Formula & Method & Remark & Formation energy [eV/atom] \\
\hline
amorphous Al44P29B14Zr13 oxide & ML-r2SCAN+rVV10 & a learned potential made the glass & -2.95 \\